{"formula": "Th5CrPd4", "sg": "I4/mmm", "xc": "ML-r2SCAN+rVV10", "intraband plasma frequency [eV]": 4.16}
{"formula": "Ra3O", "sg": "Cmme", "xc": "ML-r2SCAN+rVV10", "intraband plasma frequency [eV]": 1.81}
{"formula": "VCo3Si", "sg": "Cmcm", "xc": "ML-r2SCAN", "intraband plasma frequency [eV]": 2.48}
{"formula": "orthorhombic YbPdGa2", "sg": "Cmcm, no. 63", "xc": "ML-r2SCAN", "intraband plasma frequency [eV]": 4.21}
{"formula": "monoclinic Y4Co2Sn5", "sg": "C2/m, no. 12", "xc": "ML-r2SCAN", "intraband plasma frequency [eV]": 2.04}
{"formula": "rhombohedral La2PtAl3", "sg": "R-3m, no. 166", "xc": "ML-r2SCAN", "intraband plasma frequency [eV]": 4.19}
{"formula": "orthorhombic Rh2Ni3PdP4", "sg": "Fddd, no. 70", "xc": "ML-r2SCAN", "intraband plasma frequency [eV]": 3.33}
{"formula": "orthorhombic Rh2SNiCu2Al3", "sg": "Amm2, no. 38", "xc": "ML-r2SCAN", "intraband plasma frequency [eV]": 3.69}
{"formula": "VIr2Cu", "sg": "Fm-3m", "xc": "ML-r2SCAN", "intraband plasma frequency [eV]": 3.27}
{"formula": "orthorhombic Ca3Y2LaTe6", "sg": "C2221, no. 20", "xc": "ML-r2SCAN+rVV10", "intraband plasma frequency [eV]": 3.00}
{"formula": "triclinic Ca2Pt2Sb", "sg": "P1, no. 1", "xc": "ML-r2SCAN", "intraband plasma frequency [eV]": 2.44}
{"formula": "orthorhombic La2OsB10", "sg": "Pbam, no. 55", "xc": "ML-r2SCAN", "intraband plasma frequency [eV]": 2.48}